P4Se7Sn [P-3m1]
functional: ML-r²SCAN+rVV10
hole mass: 0.4 m_e

Ca3Cl3N [C2/m]
functional: ML-r²SCAN+rVV10
hole mass: 9 m_e

O7ScU2 [R-3m]
functional: ML-r²SCAN
hole mass: 17 m_e

LiNa3O6Se2 [P-3]
functional: ML-r²SCAN
hole mass: 5 m_e

AcAlH6 [R-3m]
functional: ML-r²SCAN
hole mass: 0.8 m_e

BaBi2Cs2GaIn [Pm]
functional: ML-r²SCAN+rVV10
hole mass: 0.6 m_e

Sr7AlSb3O7 [Pccn]
functional: ML-r²SCAN, averaged at 300 K, over all directions
mean hole mass: 0.6 mₑ

Cs2Cu2ThTe4 [C2/m]
functional: ML-r²SCAN+rVV10
hole mass: 0.7 m_e

Ca8Te7Pb3S4 [P63/mmc]
functional: ML-r²SCAN+rVV10
hole mass: 0.5 m_e

Sr4O3F2 [Pmna]
functional: ML-r²SCAN
hole mass: 4 m_e

Nb3O17Rb7RhY3 [C222]
functional: ML-r²SCAN
hole mass: 9 m_e

RaS5Si2 [Fd-3m]
functional: ML-r²SCAN
hole mass: 2.2 m_e

K3Ba2PaSe6 [C2/m]
functional: ML-r²SCAN+rVV10
hole mass: 3.2 m_e

K2NpSnSe4 [P2/m]
functional: ML-r²SCAN+rVV10
hole mass: 0.8 m_e

C12H7NO3 [P-1]
functional: ML-r²SCAN+rVV10
hole mass: 7 m_e

Ba2YBiTe5 [Cmc21]
functional: ML-r²SCAN+rVV10
hole mass: 0.6 m_e

BiLa3NiS7 [P6_3]
functional: ML-r²SCAN
hole mass: 2.7 m_e

Bi2Hg3O6 [R-3m]
functional: ML-r²SCAN+rVV10
hole mass: 1.9 m_e

In2O5Zn2 [P6_3/mmc]
functional: ML-r²SCAN
hole mass: 2.9 m_e

Cd2GeSiP4 [I-4]
functional: ML-r²SCAN
hole mass: 0.5 m_e

KHg(NO3)Br2 [P63/mmc]
functional: ML-r²SCAN+rVV10
hole mass: 12 m_e

HgNa2Se2 [C2/m]
functional: ML-r²SCAN+rVV10
hole mass: 1.3 m_e

Fe2Ga3O12Y3 garnet
functional: ML-r²SCAN+U
hole mass: 8 m_e

Cs3RbPtTe [Pmn21]
functional: ML-r²SCAN+rVV10
hole mass: 5 m_e